Estimates from a network trained on simulations (not calculations):

formula; space group; theory; intraband plasma frequency [eV]
V-Ni-Ir compound VNi2Ir; I-4m2; ML-r²SCAN; 4.16